Learned estimates of DFT results (not calculations).

We ran ML-HSE06 with spin–orbit coupling on GaP0.1875As0.8125/Mg0.0625Zn0.9375Se on a (110) Ge substrate (remark: this method failed a lab check) and found that its valence band step from Zn0.9375Mg0.0625Se to GaAs0.8125P0.1875 is 0.95 eV.
When the (40-1) face of monoclinic BaLaCdTe3 in #12 is calculated with ML-r2SCAN+rVV10, the VBM depth below vacuum is 4.13 eV.
When amorphous La0.6Zr0.4O1.7 on GaN is calculated with ML-r2SCAN with hybrid band edges (remark: a learned potential made the glass; this method failed a lab check), the conduction band discontinuity (La0.6Zr0.4O1.7 minus GaN) is 1.72 eV.
When a pair of W_S and S_W antisite defects in rhombohedral W3S4 in #148 (charge: 0) is calculated with ML-r²SCAN, the site-exchange energy for two neighboring atoms is 6.87 eV.
When orthorhombic Mn4Al4FeGe5 in #65 is calculated with ML-r²SCAN, the predicted bandgap is 0.00 eV.
When the (10-14) face of rhombohedral TiZrC2 in #166 is calculated with ML-r²SCAN, the CO adsorption energy (r2SCAN) is -1.41 eV.
When single-layer Bi2Se3 on a NiSi2(110) electrode is calculated with ML-r2SCAN+rVV10, the rigid work of separation is 0.42 J/m2.
We ran ML-r2SCAN+D3 on a-Ge$_5$As$_{19}$Se$_{54}$S$_{22}$ (at.%) (remark: a learned potential made the glass) and found that its form. energy is -0.02 eV/atom.
We ran ML-r²SCAN on monoclinic Ra3MgSn4O12 in #5 and found that its static dielectric constant ε0 is 14.0.
When monoclinic Zn4SiSnTe8 in #4 is calculated with ML-r2SCAN and r2SCAN+rVV10, the high-frequency dielectric constant is 9.3.
When Sc3Ta4Nb2Zn3N15 in P4mm is calculated with ML-r²SCAN, the G is 101 GPa.
When monoclinic K2Mo3O10 in #15 is calculated with ML-r²SCAN, the hole mass is 12.5 m₀.
We ran ML-r2SCAN+rVV10 on melt-quenched amorphous silicon zirconium oxynitride (Zr/(Si+Zr) = 0.47, N/(N+O) = 0.08) (remark: a learned potential made the glass) and found that its Young modulus is 97 GPa.
When the (100) face of tetragonal Ac2CoN2 in #139 is calculated with ML-RPBE, the DFT-RPBE HCOO adsorption energy is -2.89 eV.
We ran ML-r²SCAN on Ta3CdInSnN8 in C2/m and found that its average lattice thermal conductivity κL at 300 K without isotope scattering (Boltzmann transport equation, r2SCAN) is 7.0 W/(m K).
When Pb2As3O6Cl in Pnma is calculated with ML-r2SCAN+rVV10, the hole mass is 3.04 m₀.